Machine-learning estimates, not calculations

## hexagonal AuSn(10-10)/cubic Mo(100) junction
ML-predicted r2SCAN+rVV10 results
work of separation W_sep: 3.22 J/m²

## cubic HfMo2(111)/cubic K2Pt(111) junction
ML-predicted r2SCAN+rVV10 results
remark: this method failed a lab check: work of separation
work of separation W_sep: 2.17 J/m²

## cubic Ta(110)/orthorhombic Bi2SiO5(110) junction
ML-predicted r2SCAN+rVV10 results
remark: this method failed a lab check: work of separation
work of separation W_sep: 2.67 J/m²

## cubic PdGa(110)/cubic KZnF3(110) junction
ML-predicted r2SCAN+rVV10 results
remark: this method failed a lab check: work of separation
work of separation W_sep: 0.84 J/m²